(110) MnGdSbO surface [P4/nmm], from the bulk band edges by ML-HSE06 => E$_{vac}$ − E$_{VBM}$ 4.11 eV
(100) FeSiGe$_7$B$_7$O$_{24}$ surface [P-1], from the bulk band edges by ML-HSE06 => E$_{vac}$ − E$_{VBM}$ 6.83 eV
(010) VAg$_3$OSe$_3$ surface [Cmc2$_1$], from the bulk band edges by ML-r2SCAN => E$_{vac}$ − E$_{VBM}$ 5.67 eV
BeNiO3 [P63/mmc], (0001) surface, from the bulk band edges by ML-HSE06 => E$_{vac}$ − E$_{VBM}$ 9.56 eV
magnesium beryllium selenide (MgBeSe$_2$) [I-42d], (110) face, from the bulk band edges by ML-HSE06 => E$_{vac}$ − E$_{VBM}$ 6.55 eV
(211) Hf$_2$PbGeO$_8$ surface [I-42m], from the bulk band edges by ML-HSE06 => E$_{vac}$ − E$_{VBM}$ 8.15 eV
(001) CaScO$_5$V surface [P-1], from the bulk band edges by ML-r2SCAN => E$_{vac}$ − E$_{VBM}$ 7.03 eV
Ca5CuO6 [C2/m], (111) surface, from the bulk band edges by ML-r2SCAN => E$_{vac}$ − E$_{VBM}$ 3.48 eV
(01-12) CaZr$_4$V$_6$O$_{24}$ surface [R-3], from the bulk band edges by ML-r2SCAN => E$_{vac}$ − E$_{VBM}$ 8.84 eV
(112) Tl$_4$Y$_6$Te$_4$Se$_3$O$_{20}$ surface [Cm], from the bulk band edges by ML-HSE06 => E$_{vac}$ − E$_{VBM}$ 5.85 eV
CoSnTe [Pbca], (010) surface, from the bulk band edges by ML-r2SCAN => E$_{vac}$ − E$_{VBM}$ 4.86 eV
BaTa2O6 [P-31m], (2-1-12) surface, from the bulk band edges by ML-r2SCAN => E$_{vac}$ − E$_{VBM}$ 7.43 eV
magnesium mercury zinc selenide (MgHgZn$_2$Se$_4$) [I-42m], (102) face, from the bulk band edges by ML-HSE06 => E$_{vac}$ − E$_{VBM}$ 6.31 eV
silver indium vanadium oxide (AgInV$_2$O$_7$) [P-1], (011) face, from the bulk band edges by ML-r2SCAN+U => E$_{vac}$ − E$_{VBM}$ 7.08 eV
BaSrF4 [Fm-3m], (110) surface, from the bulk band edges by ML-HSE06 => E$_{vac}$ − E$_{VBM}$ 8.40 eV
copper palladium oxide (CuPdO$_3$) [R-3], (0001) face, from the bulk band edges by ML-HSE06 => E$_{vac}$ − E$_{VBM}$ 7.04 eV
gadolinium aluminum vanadium oxide (GdAlV$_2$O$_8$) [Pm], (10-2) face, from the bulk band edges by ML-r2SCAN => E$_{vac}$ − E$_{VBM}$ 8.07 eV
Ba2LaInSe4 [P2/m], (001) surface, from the bulk band edges by ML-HSE06 => E$_{vac}$ − E$_{VBM}$ 2.54 eV
barium zirconium vanadium oxide (BaZrV$_2$O$_8$) [C2/m], (201) face, from the bulk band edges by ML-HSE06 => E$_{vac}$ − E$_{VBM}$ 8.69 eV
(10-1) Bi$_3$SbTe$_6$ surface [P2$_1$/m], from the bulk band edges by ML-r2SCAN+rVV10 => E$_{vac}$ − E$_{VBM}$ 4.99 eV
(100) Zn$_2$Si$_2$AsP$_3$ surface [C2], from the bulk band edges by ML-HSE06 => E$_{vac}$ − E$_{VBM}$ 5.97 eV
(11-20) Sm$_6$Si$_3$Te$_2$O$_{24}$ surface [R-3], from the bulk band edges by ML-r2SCAN (remark: 4f levels left out) => E$_{vac}$ − E$_{VBM}$ 5.32 eV
silver zinc aluminum selenide (AgZn$_2$AlSe$_4$) [P2$_1$/c], (111) face, from the bulk band edges by ML-HSE06 => E$_{vac}$ − E$_{VBM}$ 6.28 eV
BeSi(AsO4)2 [P-4], (110) surface, from the bulk band edges by ML-HSE06 => E$_{vac}$ − E$_{VBM}$ 11.03 eV
(116) Cu$_2$NdSr$_2$SbO$_8$ surface [I4/mcm], from the bulk band edges by ML-HSE06 (remark: 4f levels left out) => E$_{vac}$ − E$_{VBM}$ 6.32 eV
(011) BaGeAsP surface [I2$_1$2$_1$2$_1$], from the bulk band edges by ML-r2SCAN => E$_{vac}$ − E$_{VBM}$ 3.29 eV
(31-1) Sn$_2$Cd$_2$SbAs$_3$ surface [C2], from the bulk band edges by ML-HSE06 => E$_{vac}$ − E$_{VBM}$ 4.97 eV
(110) AsSbO$_5$ surface [C2/c], from the bulk band edges by ML-HSE06 => E$_{vac}$ − E$_{VBM}$ 11.09 eV
(010) SrHo(CN)$_4$·5H$_2$O surface [C2/m], from the bulk band edges by ML-r2SCAN+rVV10 (remark: 4f levels left out) => E$_{vac}$ − E$_{VBM}$ 6.21 eV
Sc2SiO5 [C2/c], (20-1) surface, from the bulk band edges by ML-r2SCAN => E$_{vac}$ − E$_{VBM}$ 7.49 eV
TlAlTe2 [I4/mcm], (110) surface, from the bulk band edges by ML-HSE06 => E$_{vac}$ − E$_{VBM}$ 4.53 eV
BaAgTeF [F-43m], (100) surface, from the bulk band edges by ML-HSE06 => E$_{vac}$ − E$_{VBM}$ 4.28 eV